These calculated values have been blurred a little, so none is exact

At the approximate HSE06 level, C substituting for O next to substitutional Sc on the Hf sublattice in HfZrO4 in Pc (an ordered alloy) shows a transition level for -1/-3 relative to the VBM of 3.32 eV. According to approximate HSE06, a S atom occupying an O site next to Si at a Ga site in β-Ga2O3 has a location of ε(+3/+1) above the valence band edge of 0.8 eV. At the approximate HSE06 level, one H atom in an interstitial position immediately neighbouring F on the O sublattice in bixbyite In2O3 shows a neutral complex dissociation energy of -1.13 eV. At the approximate HSE06 level, Al occupying one Zr site immediately neighbouring Ga substituting for Zr in m-ZrO2 (remark: the host may rearrange around Al_Zr–Ga_Zr(+1); the host may rearrange around Al_Zr(+1)) shows a pair binding energy (Al_Zr(+1) + Ga_Zr(0) → Al_Zr–Ga_Zr(+1)) of 1.94 eV. At the approximate HSE06 level, F on O's site next to Zr on Hf's site in polar orthorhombic HfO2 shows a binding energy (positive if they attract) (between neutral defects) of 0.02 eV. According to approximate HSE06, the Sn-on-Si substitution paired with Ge substituting for Si at nearest-neighbour distance in diamond cubic Si has a neutral binding energy of -0.12 eV. At the approximate HSE06 level, a nearest-neighbor pair of substitutional Si on the C sublattice and a Sc_Si substitution in 4H-SiC shows a transition level above valence band (0/-1) of 0.85 eV. At the approximate HSE06 level, a nearest-neighbor pair of N at an O site and substitutional F on the O sublattice in ZrSiO4 in I41/amd shows a +1/0 thermodynamic level (from VBM) of 1.55 eV. According to approximate HSE06, the 1NN complex of substitutional Ca on the Al site with Ca on the Al sublattice in wurtzite AlN in P63mc has a neutral binding energy of 0.05 eV. According to approximate HSE06, the nearest-neighbour configuration of the Mg_Si substitutional defect and the Mg-on-Si substitution in alpha-quartz SiO2 in P3221 (remark: Mg_Si–Mg_Si can rearrange into a lower defect) has a complex binding energy for total charge -2 of 0.95 eV. At the approximate r2SCAN level, interstitial Mo atoms in charge state +2 in SnO in P4/nmm (tetragonal, unpaired electrons: 2) (remark: The search reached its limit of time before it had tried every likely hop, so a lower path is likelier than usual) shows a rate-limiting migration barrier (within the (0 0 1) plane) of 1.49 eV. According to approximate HSE06, the Zr_B–V_B complex carrying total charge -2 in zinc-blende BAs has a migration energy (in all three dimensions) of 3.15 eV. At the approximate HSE06 level, a Si vacancy beside a missing O atom in hafnon, HfSiO4 (remark: the host may rearrange around v_O–v_Si(-4); v_O–v_Si(-4) may not be converged; v_O–v_Si can rearrange into a lower defect) shows a thermodynamic -3/-4 level above the valence band of 6.17 eV. At the approximate HSE06 level, a complex of an interstitial H atom and the Zn monovacancy at nearest-neighbour separation in InGaZnO4 in P2/m (an ordered alloy) (remark: the host may rearrange around v_Zn–H_i(+2); a lower state of v_Zn–H_i(+2) may be missing; the host may rearrange around v_Zn(+1); a lower state of v_Zn(+1) may be missing) shows a binding energy (positive if they attract) (Fermi level at the valence band's top) of 0.73 eV. At the approximate HSE06 level, a H_i interstitial in cubic ZnS shows a transition level for +1/-1 relative to the VBM of 1.72 eV. According to approximate HSE06, Se on the S sublattice and a single Mo vacancy side by side in molybdenite (MoS2) in P63/mmc has a charge-conserving binding energy for Se_S(0) + v_Mo(0) → Se_S–v_Mo(0) of 0.55 eV.